Neither calculated nor measured, every value below is a machine-learned model's estimate of what the named method would find. Some random noise has been added.

ML-r2SCAN work of separation (relaxed, with the impurity staying on whichever surface gives the lower energy) for the gold(111)/nickel germanide (011) (MnP type) boundary decorated with B at an areal density of 4.7 nm^-2 (remark: not checked against measurements): 1.7 J/m².
The ML-HSE06 prediction for the interstitial trapping energy of a single Ga4V defect in diamond cubic Si (Fd-3m) with an interstitial Na atom attached (remark: all defects neutral) is about 1.64 eV.
Property: relaxed work of separation (cost per unit area of detaching the film, with the impurity on the more favourable face); system: Mo-terminated strontium molybdate(IV) (001) (cubic perovskite type) coated with cadmium(0001), with 13.8 atoms of Cl per square nanometre at the boundary (remark: this method has passed no lab check, and failed one on pairs that react); ML-r2SCAN+rVV10 value: 0.7 J/m².
This section concerns Se at a site normally held by Si in the interfacial region of rhodium silicide (FeSi type)/SiGe(110) (remark: an idealized interface), whose segregation energy (final minus initial energy as the dopant leaves the semiconductor interior for the best interface site) in ML-r2SCAN is -1.9 eV.
Checked the ML-HSE06 binding energy (positive if they attract) (between neutral defects) for the Co_Si–Ga_Si center in Si (elemental silicon) and got 0.04 eV.
In the ML-r2SCAN description of the aluminum(111)/B-terminated zirconium diboride (0001) (aluminium diboride type) stack with Al at 0.44 monolayer coverage between the layers (remark: not checked against measurements), the separation energy per unit area (after relaxation, impurity kept on the side that minimizes the energy) is about 1.7 J/m².
In ML-HSE06, the interstitial trapping energy (energy before capture minus energy after, neutral charge states throughout) associated with a single Ta interstitial bound to a single BiV defect in diamond cubic Si (Fd-3m) is about 2.60 eV.
Density functional theory with ML-r2SCAN puts the dopant segregation energy for the Si-on-Ge substitution at the interface of lanthanum on germanium(111) (remark: an idealized interface) at -0.16 eV.
The binding energy (positive if they attract) (between neutral defects) obtained with ML-HSE06 for the fluorine-arsenic pair (F(i)–As(F)) in cubic calcium fluoride is 3.2 eV.
